Q: What does ML-r2SCAN+rVV10 with HSE06 band edges give for a Co₂AlSi₂(112̄0)/zinc selenide (110) stack (remark: this method failed a lab check)?
A: The electron barrier is 0.7 eV.

Task: estimate the ML-r2SCAN+rVV10 with HSE06 band edges result for a LiGa(111)/silicon disulfide (100) stack (remark: this method failed a lab check).
Answer: electron barrier 0.3 eV

Task: estimate the ML-r2SCAN+rVV10 with HSE06 band edges result for a ditantalum nitride (0001)/trigonal praseodymium(III) oxide (0001) stack (remark: this method failed a lab check; 4f levels left out).
Answer: electron barrier 1.1 eV

Q: What does ML-r2SCAN+rVV10 with HSE06 band edges give for a scandium trialuminide (111)/trigonal germanium dioxide (101̄0) stack (remark: this method failed a lab check)?
A: The electron barrier is 0.7 eV.

Q: What does ML-r2SCAN+rVV10 with HSE06 band edges give for a rhodium monotelluride (101̄0)/bismuth ferrite (112̄0) stack (remark: this method failed a lab check)?
A: The electron barrier is 1.3 eV.

Task: estimate the ML-r2SCAN+rVV10 with HSE06 band edges result for a LiPb(112̄0)/boron phosphide (110) stack (remark: this method failed a lab check).
Answer: electron barrier 1.3 eV

Q: What does ML-r2SCAN+rVV10 with HSE06 band edges give for a Co₂MnSi(110)/gadolinium tantalate (001) stack, lattice match 3 (remark: this method failed a lab check; 4f levels left out)?
A: The electron barrier is 1.5 eV.

Q: What does ML-r2SCAN+rVV10 with HSE06 band edges give for a MnPd(001)/bismuth telluride (0001) stack (remark: this method failed a lab check)?
A: The electron barrier is -0.8 eV.

Q: What does ML-r2SCAN+rVV10 with HSE06 band edges give for a Pt₅Se₄(001)/barium metaplumbate (110) stack (remark: this method failed a lab check)?
A: The electron barrier is -0.6 eV.

Task: estimate the ML-r2SCAN+rVV10 with HSE06 band edges result for C2/m CuAl(001) on P-4m2 InGaP2(100) [zincblende (110)], fit 2 (remark: this method failed a lab check).
Answer: electron barrier 0.9 eV

Task: estimate the ML-r2SCAN+rVV10 with HSE06 band edges result for a bismuth(0001)/Bi₁₂GeO₂₀(110) stack (remark: this method failed a lab check).
Answer: electron barrier 1.1 eV

Task: estimate the ML-r2SCAN+rVV10 with HSE06 band edges result for a potassium(100)/AlGaN₂(010) [wurtzite (10-10)] stack (remark: this method failed a lab check).
Answer: electron barrier 1.7 eV